Approximate values from a learned model for real and hypothetical materials:

Compound & Method & Remark & Metal gate effective work function [eV] \\
\hline
crystalline MoTaC2 on amorphous Al2O3 with 4.5 O/nm² between them & ML-r²SCAN & a learned potential made the glass; this method failed a lab check & 4.26 \\
largely disordered La3Ru on amorphous HfSiO4 with 2 O/nm² between them & ML-r²SCAN & a learned potential made the glass; this method failed a lab check & 3.58 \\
crystalline ZrAlN2 in contact with a-HfO2 & ML-r²SCAN & a learned potential made the glass; this method failed a lab check & 3.41 \\
Ti3Pt in contact with a-HfSiO4, with 4.5 interfacial O atoms per nm² & ML-r²SCAN & a learned potential made the glass; this method failed a lab check & 4.09 \\
crystalline NbZnN2 in contact with a-ZrO2 & ML-r²SCAN & a learned potential made the glass; this method failed a lab check & 3.82 \\
HfY in contact with a-HfSiO4 & ML-r²SCAN & a learned potential made the glass; this method failed a lab check & 3.71 \\
Ta3Ru in contact with a-ZrO2 & ML-r²SCAN & a learned potential made the glass; this method failed a lab check & 3.96 \\
crystalline ReN in contact with a-Al2O3 & ML-r²SCAN & a learned potential made the glass; this method failed a lab check & 4.75 \\
Tc3Mg in contact with a-ZrO2 & ML-r²SCAN & a learned potential made the glass; this method failed a lab check & 3.71 \\
Mg3Ta on amorphous HfO2 & ML-r²SCAN & a learned potential made the glass; this method failed a lab check & 3.28 \\
HfSr on amorphous ZrO2 & ML-r²SCAN & a learned potential made the glass; this method failed a lab check & 3.56 \\
crystalline Nb3WC4 in contact with a-HfO2 & ML-r²SCAN & a learned potential made the glass; this method failed a lab check & 4.14 \\
Cd3Ta in contact with a-SiO2 & ML-r²SCAN & a learned potential made the glass; this method failed a lab check & 3.79 \\
crystalline MoTiC2 in contact with a-HfSiO4 & ML-r²SCAN & a learned potential made the glass; this method failed a lab check & 4.55 \\
crystalline V3HfC4 in contact with a-HfO2, with 2 interfacial O atoms per nm² & ML-r²SCAN & a learned potential made the glass; this method failed a lab check & 4.99 \\
largely disordered Tc3Pb on amorphous ZrO2 with 4.5 O/nm² between them & ML-r²SCAN & a learned potential made the glass; this method failed a lab check & 4.73 \\
Lu3Al on amorphous ZrO2 & ML-r²SCAN & a learned potential made the glass; this method failed a lab check & 3.60 \\
crystalline Hf3NbN4 in contact with a-HfO2 & ML-r²SCAN & a learned potential made the glass; this method failed a lab check & 3.46 \\
Sn3Pb in contact with a-HfO2, with 2 interfacial O atoms per nm² & ML-r²SCAN & a learned potential made the glass; this method failed a lab check & 4.60 \\
crystalline TcW in contact with a-SiO2 & ML-r²SCAN & a learned potential made the glass; this method failed a lab check & 4.35 \\
La3Hf in contact with a-HfO2 & ML-r²SCAN & a learned potential made the glass; this method failed a lab check & 3.30 \\
crystalline Ta3Ni in contact with a-Al2O3 & ML-r²SCAN & a learned potential made the glass; this method failed a lab check & 4.01 \\
largely disordered Au3Mg in contact with a-Al2O3, with 7 interfacial O atoms per nm² & ML-r²SCAN & a learned potential made the glass; this method failed a lab check & 5.64 \\
crystalline HfTi in contact with a-HfSiO4, with 7 interfacial O atoms per nm² & ML-r²SCAN & a learned potential made the glass; this method failed a lab check & 3.89 \\
crystalline Rh in contact with a-Al2O3 & ML-r²SCAN & a learned potential made the glass; this method failed a lab check & 5.10 \\
Ni3Hf in contact with a-ZrO2 & ML-r²SCAN & a learned potential made the glass; this method failed a lab check & 4.05 \\
crystalline TiAlN2 in contact with a-HfO2, with 7 interfacial O atoms per nm² & ML-r²SCAN & a learned potential made the glass; this method failed a lab check & 5.55 \\
Sc3Mg on amorphous Al2O3 & ML-r²SCAN & a learned potential made the glass; this method failed a lab check & 3.41 \\
largely disordered Al3Pt in contact with a-HfO2, with 4.5 interfacial O atoms per nm² & ML-r²SCAN & a learned potential made the glass; this method failed a lab check & 3.50 \\
Lu3Zr on amorphous ZrO2 & ML-r²SCAN & a learned potential made the glass; this method failed a lab check & 3.59 \\
crystalline HfW in contact with a-Al2O3, with 4.5 interfacial O atoms per nm² & ML-r²SCAN & a learned potential made the glass; this method failed a lab check & 3.91 \\
largely disordered Ta3Ba in contact with a-HfO2 & ML-r²SCAN & a learned potential made the glass; this method failed a lab check & 3.34 \\